These calculated values have been blurred a little, so none is exact.

The table lists the approximate HSE06 energy barrier for migration within the (0 0 1) plane for K migration by the interstitial mechanism in AlN (P63mc, wurtzite, charge +1) (remark: r2SCAN's barrier changed by +0.34 eV from the smaller supercell to the larger, so it may not be converged in the cell's size) as about 0.7 eV.
Approximate r2SCAN puts the binding energy of the complex for (La_Zr–Ta_Hf)^1+ formed from La_Zr^0 + Ta_Hf^1+ (positive means attraction) for La on Zr's site next to Ta on Hf's site in HfZrO4 (Pc, an ordered alloy) at 0.41 eV.
As for vanadium (V, which isn't a vacancy) on Si's site next to a vacancy of Si in 4H-SiC (P63mc) (remark: vanadium_Si–v_Si(+1) can rearrange into a lower defect; vanadium_Si–v_Si(0) can rearrange into a lower defect; vanadium_Si–v_Si can rearrange into a lower defect), the (1+/0) thermodynamic transition level below the conduction band edge with approximate HSE06 comes out at 2.8 eV.
Approximate r2SCAN (Ansatz, unrelaxed) segregation energy E_seg from the bulk for the C-on-Si substitution with 4 Ti and 4 Si neighbours in the film of the a-Ti0.50Si0.50-on-Si contact (site 2, sample 3): 0.35 eV.
For the a-Si0.8P0.2O2.1/4H-SiC insulator-semiconductor interface (remark: a learned potential made the glass), the valence band offset (barrier for holes) at the approximate r2SCAN with hybrid band edges level of theory is about 2.6 eV.
According to approximate HSE06+SOC, the segregation energy E_seg from the bulk for the Se-doped a-Ti0.50Si0.50/Si contact (wide sample 9, dopant on Si site 8 in the film, next to 5 Ti + 3 Si) equals -1.47 eV.
